Machine-learning estimates, not calculations

According to ML-estimated HSE06, a complex of an extra, interstitial nitrogen atom and an extra, interstitial nitrogen atom in monoclinic HfO2 has a binding energy when E_F lies at the conduction band's bottom of -1.05 eV. At the ML-HSE06 level, Na on Zn's site next to interstitial Co in wurtzite ZnO [P63mc] shows a binding energy for E_F pinned at the valence band's top of 1.94 eV. At the ML-predicted HSE06 level, C on Mg's site next to Re on Mg's site in MgO [Fm-3m] shows a binding energy (positive if they attract) (C_Mg(0) + Re_Mg(0) → C_Mg–Re_Mg(0)) of 2.04 eV. According to estimated HSE06, the 1NN complex of As substituting for Ga with B on the Ga sublattice in wurtzite GaN has a binding energy (positive if they attract) (As_Ga(+2) + B_Ga(0) → As_Ga–B_Ga(+2)) of 0.21 eV. According to ML-estimated HSE06, a complex of Re replacing a Zr atom and an extra, interstitial Cu atom in monoclinic ZrO2 has a stabilization energy of the pair in Re_Zr(0) + Cu_i(+1) → Re_Zr–Cu_i(+1) of 0.48 eV. At the surrogate HSE06 level, aluminum replacing a gallium atom next to a Mo_Ga substitution in β-Ga2O3 shows a defect-pair binding energy for Al_Ga(0) + Mo_Ga(0) → Al_Ga–Mo_Ga(0) of -0.01 eV. According to ML-HSE06, a single N atom replacing O next to Y occupying one Si site in α-quartz SiO2 has a binding energy (positive if they attract) (N_O(+1) + Y_Si(+1) → N_O–Y_Si(+2)) of 2.82 eV. At the ML-HSE06 level, the F_i-Ni_i pair in θ-Al2O3 shows a binding energy of the pair in charge state 0 of 0.96 eV. At the ML-HSE06 level, a complex of aluminum at a zinc site and a C_i interstitial in zinc-blende ZnSe shows a binding energy (attraction positive) for Al_Zn(+1) + C_i(+1) → Al_Zn–C_i(+2) of -0.21 eV. According to estimated HSE06, Ge occupying one Si site adjacent to the Se-on-Si substitution in 4H-SiC [P63mc] has a pair binding energy (Ge_Si(0) + Se_Si(0) → Ge_Si–Se_Si(0)) of 0 eV. At the ML-HSE06 level, a nearest-neighbor pair of Sr in place of one Hf atom and Si substituting for Zr in HfZrO4 [Pc] (an ordered alloy) shows a binding energy, neutral complex from neutral partners of 1.54 eV. According to ML-HSE06, a nearest-neighbor pair of a hydrogen atom at an interstitial site and chlorine at a nitrogen site in sinoite (Si2N2O) has a neutral-state association energy of 2.09 eV. According to estimated HSE06, the nearest-neighbour pair of one Fe atom in place of a host Ga atom and Te on the As sublattice in zinc-blende GaAs has a binding energy of the 0 complex of 0.59 eV. According to surrogate HSE06, interstitial Be next to P occupying one Si site in silicon has a binding energy (positive if they attract) (between neutral defects) of 0.28 eV. At the ML-estimated HSE06 level, Na on In's site next to a vacancy of O in cubic In2O3 shows a binding energy (positive if they attract) (Na_In(-2) + v_O(+2) → Na_In–v_O(0)) of 2.06 eV. According to ML-HSE06, Al on Si's site next to Cd on Si's site in HfSiO4 [I41/amd] has a charge-conserving binding energy for Al_Si(0) + Cd_Si(+1) → Al_Si–Cd_Si(+1) of 0.53 eV. At the surrogate HSE06 level, Al on Si's site next to Lu on Si's site in β-Si3N4 [P63/m] shows a complex binding energy for total charge -1 of 0.24 eV.